Surrogate-model predictions for known or invented materials (not simulated directly).

Compound  Functional  Remark  ρ [g cm⁻³]
non-crystalline Ge5Se54Te11Ti30  ML-r²SCAN+rVV10  a learned potential made the glass  4.57
non-crystalline Ga0.92Ti0.08OxNy (N/(N+O) = 0.17)  ML-r²SCAN+rVV10  a learned potential made the glass  5.16
amorphous Cr48B46K6 oxide  ML-r²SCAN+rVV10  a learned potential made the glass  3.27
amorphous Zr47P36Mg17 oxide  ML-r²SCAN+rVV10  a learned potential made the glass  3.98
non-crystalline Zn0.36Si0.27Sn0.27In0.1O1.59  ML-r²SCAN+rVV10  a learned potential made the glass  5.10
a-Al32Ir22Ni18P28  ML-r²SCAN  a learned potential made the glass  7.91
non-crystalline Si0.63Ta0.21Zr0.16O2.105  ML-r²SCAN+rVV10  a learned potential made the glass  3.78
non-crystalline La0.52Ti0.48O1.74  ML-r²SCAN+rVV10  a learned potential made the glass  5.30
amorphous In52Y25N19Zn4 oxide  ML-r²SCAN+rVV10  a learned potential made the glass  5.99
non-crystalline Al0.43Sc0.33Si0.14Y0.1O1.57  ML-r²SCAN+rVV10  a learned potential made the glass  3.49
non-crystalline La0.88Ba0.08Zr0.04OxNy (N/(N+O) = 0.16)  ML-r²SCAN+rVV10  a learned potential made the glass  6.01
amorphous Hf33La26Pb27Si14 oxide  ML-r²SCAN+rVV10  a learned potential made the glass  7.43
non-crystalline Mg0.37B0.33Si0.3OxNy (N/(N+O) = 0.2)  ML-r²SCAN+rVV10  a learned potential made the glass  2.58
non-crystalline Si0.64B0.28Zr0.08O1.86  ML-r²SCAN+rVV10  a learned potential made the glass  2.34
non-crystalline Ga0.46Y0.27Al0.27O1.5  ML-r²SCAN+rVV10  a learned potential made the glass  4.67
non-crystalline Hf0.51Al0.32Ti0.17OxNy (N/(N+O) = 0.5)  ML-r²SCAN+rVV10  a learned potential made the glass  7.30
non-crystalline Hf0.75Al0.25OxNy (N/(N+O) = 0.43)  ML-r²SCAN+rVV10  a learned potential made the glass  8.72
a-Ta17W83  ML-r²SCAN  a learned potential made the glass  16.65
non-crystalline In0.78Hf0.22O1.61  ML-r²SCAN+rVV10  a learned potential made the glass  7.49
a-B22Co47Fe31  ML-r²SCAN  a learned potential made the glass  7.91
non-crystalline Mg0.5Ge0.39B0.11O1.445  ML-r²SCAN+rVV10  a learned potential made the glass  3.74
amorphous Zn69Mg31 oxide  ML-r²SCAN+rVV10  a learned potential made the glass  4.70
non-crystalline Ta0.59Si0.41O2.295  ML-r²SCAN+rVV10  a learned potential made the glass  5.37
non-crystalline Sc0.4Ti0.31Ba0.29O1.51  ML-r²SCAN+rVV10  a learned potential made the glass  4.39
non-crystalline Bi0.6Zr0.28Hf0.12O1.7  ML-r²SCAN+rVV10  a learned potential made the glass  7.81
amorphous Si97Fe3 oxide  ML-r²SCAN+rVV10  a learned potential made the glass  2.27
non-crystalline In17Se6Te77  ML-r²SCAN+rVV10  a learned potential made the glass  5.74
non-crystalline Ta0.81Zr0.19O2.405  ML-r²SCAN+rVV10  a learned potential made the glass  7.25
non-crystalline B18Cu10P56Ta16  ML-r²SCAN  a learned potential made the glass  6.34
a-Co20Fe72Zr8  ML-r²SCAN  a learned potential made the glass  7.78
non-crystalline As4Se96  ML-r²SCAN+rVV10  a learned potential made the glass  4.19
amorphous In51Al25Si13Sn11 oxide  ML-r²SCAN+rVV10  a learned potential made the glass  5.46